Rough figures, taken from calculations and perturbed at random

baddeleyite (zirconium dioxide), La atom occupying a Zr lattice site neighboring a C atom occupying an O lattice site
functional: approximate HSE06
remark: the host may rearrange around C_O(+4)
E_bind (isolated defects minus complex) for C_O⁴⁺ + La_Zr⁻ ⇌ (C_O–La_Zr)³⁺: 1.29 eV

α-quartz silica, Si vacancy neighboring a Hf atom occupying a Si lattice site
functional: approximate HSE06
remark: Hf_Si–v_Si(-4) can rearrange into a lower defect; Hf_Si–v_Si(-4) has rearranged away from the named sites; Hf_Si–v_Si(-4) may not be converged; Hf_Si–v_Si can rearrange into a lower defect; v_Si(-4) may not be converged
E_bind (isolated defects minus complex) for n-type limit, EF = Ec: 1.6 eV

ordered Hf0.5Zr0.5O2 [Pc], H interstitial neighboring an Al atom occupying a Zr lattice site, ordered mixed crystal
functional: approximate HSE06
E_bind (isolated defects minus complex) for Al_Zr⁻ + H_i⁻ ⇌ (Al_Zr–H_i)²⁻: 0.35 eV

monoclinic hafnia, Ti atom occupying a Hf lattice site neighboring a Sn atom occupying a Hf lattice site
functional: approximate HSE06
E_bind (isolated defects minus complex) for neutral pair from neutral constituents: -0.22 eV

wurtzite GaN [P63mc], Al on Ga's site next to P on N's site
functional: approximate HSE06
E_bind (isolated defects minus complex) for p-type limit, EF = Ev: -0.06 eV